# Surrogate-model predictions for materials that may not exist (not first-principles results)

1. Rb3Bi(AsO4)2 [P-3m1]: ML-HSE06, on the structure from r2SCAN optical dielectric constant ε∞ calculated with HSE06 3.00
2. Al2ZnFe3Te5Se2 [C2]: ML-HSE06 electronic contribution to the dielectric constant 7.07
3. AgF2 [Cmce]: ML-PBEsol+U electronic contribution to the dielectric constant 4.97
4. SrB2S4 [R-3]: ML-HSE06 electronic contribution to the dielectric constant 4.04
5. Y4CdMo3O16 [Amm2]: ML-r2SCAN and HSE06 electronic contribution to the dielectric constant 3.93
6. CsHgInSe3 [C2/c]: ML-r²SCAN optical dielectric constant calculated with r2SCAN 5.78
7. BeMnAlBO6 [P21/c]: ML-PBEsol+U electronic contribution to the dielectric constant 5.66
8. Ca16Mg3ZnSi8N24 [Fddd]: ML-HSE06 electronic contribution to the dielectric constant 4.55